# Output of a DFT surrogate for real and hypothetical materials

formula	space group	theory	remark	result
RbTl2Al3F12	R-3m, rhombohedral	ML-r2SCAN	-	effective hole mass 12 m₀
AlGaN2(000-1) covered by MnNi3	-	ML-r2SCAN	-	specific interfacial energy 2.8 J m-2
amorphous Co65Fe24Y11 alloy	-	ML-r2SCAN	a learned potential made the glass	ΔE_form 0.0 eV per atom
3C-SiC(100) covered by RhPb2	-	ML-r2SCAN	-	specific interfacial energy 1.3 J m-2